Q: What does an ML model of a learned potential give for a-Ge$_8$Te$_{39}$Se$_8$S$_{45}$ (at.%)?
A: The volumetric mass density is 4.1 g/cm³.

Task: estimate the ML model of a learned potential result for a-Ga$_{0.69}$Mg$_{0.31}$O$_{0.7}$N$_{0.43}$.
Answer: volumetric mass density 3.9 g/cm³

Task: estimate the ML model of a learned potential result for a-Ge$_{29}$As$_{13}$S$_{58}$ (at.%).
Answer: volumetric mass density 3.0 g/cm³

Task: estimate the ML model of a learned potential result for a-(Ta$_2$O$_5$)$_{0.424}$(SiO$_2$)$_{0.485}$(Al$_2$O$_3$)$_{0.091}$.
Answer: volumetric mass density 4.9 g/cm³

Task: estimate the ML model of a learned potential result for a-Ga$_{62}$Ge$_{22}$Sb$_6$Se$_{10}$ (at.%).
Answer: volumetric mass density 4.9 g/cm³

Task: estimate the ML model of a learned potential result for a-Sc$_{14}$As$_{15}$Se$_{71}$ (at.%).
Answer: volumetric mass density 4.2 g/cm³

Task: estimate the ML model of a learned potential result for amorphous Si49Ti47Sr4 oxide.
Answer: volumetric mass density 3.0 g/cm³

Q: What does an ML model of a learned potential give for amorphous Ti64Si36 oxide?
A: The volumetric mass density is 3.3 g/cm³.

Q: What does an ML model of a learned potential give for a-Ga$_{18}$As$_{54}$Te$_{28}$ (at.%)?
A: The volumetric mass density is 5.0 g/cm³.

Task: estimate the ML model of a learned potential result for amorphous Y50Si50 oxide.
Answer: volumetric mass density 3.9 g/cm³

Q: What does an ML model of a learned potential give for amorphous Ge42Sb14Ga5Se39?
A: The volumetric mass density is 4.9 g/cm³.

Task: estimate the ML model of a learned potential result for a-Ge$_{0.83}$Y$_{0.14}$La$_{0.03}$O$_{1.49}$N$_{0.28}$.
Answer: volumetric mass density 4.1 g/cm³

Task: estimate the ML model of a learned potential result for a-(La$_2$O$_3$)$_{0.348}$(SiO$_2$)$_{0.582}$(Y$_2$O$_3$)$_{0.071}$.
Answer: volumetric mass density 4.8 g/cm³

Task: estimate the ML model of a learned potential result for a-(SiO$_2$)$_{0.734}$(Al$_2$O$_3$)$_{0.146}$(Y$_2$O$_3$)$_{0.12}$.
Answer: volumetric mass density 2.9 g/cm³

Q: What does an ML model of a learned potential give for a-Si$_8$As$_9$Sb$_8$Te$_{75}$ (at.%)?
A: The volumetric mass density is 5.5 g/cm³.

Q: What does an ML model of a learned potential give for a-Al$_2$O$_3$–Ga$_2$O$_3$–Y$_2$O$_3$ (66 mol% Al$_2$O$_3$, 17 mol% Ga$_2$O$_3$, 17 mol% Y$_2$O$_3$)?
A: The volumetric mass density is 3.6 g/cm³.